Predictions of a model fitted to DFT (not simulated directly).

When Cu$_{14}$Ge$_7$Pd$_9$Sc$_3$Zn$_4$ in C2 is calculated with ML-r2SCAN, the formation energy is -0.3 eV/atom.
When Ba$_5$Cd$_2$Co$_4$Tl$_8$Y$_2$ (11-20) in R-3m is calculated with ML-r2SCAN, the work function is 3.1 eV.